Surrogate-model predictions

formula, space group, system, functional, result
monoclinic ZrHfO4, Pc, "strontium-phosphorus pair (Sr_Hf–P_Hf), ordered alloy structure", ML-predicted HSE, association energy (energy released on pairing) for (P_Hf–Sr_Hf)^3- formed from P_Hf^- + Sr_Hf^2- 0.23 eV
4H-SiC, -, cobalt-carbon pair (Co_i–C_Si), ML-HSE, association energy (energy released on pairing) for (C_Si–Co_i)^2+ formed from C_Si^0 + Co_i^2+ 1.4 eV
alpha-Al2O3, R-3c, tantalum-lanthanum pair (Ta_Al–La_Al), ML-HSE, "association energy (energy released on pairing) for n-type limit, EF = Ec 0.78 eV"
beta-Ga2O3, C2/m, interstitial Co next to interstitial Na, ML-estimated HSE, association energy (energy released on pairing) for (Co_i–Na_i)^2+ formed from Co_i^+ + Na_i^+ -0.28 eV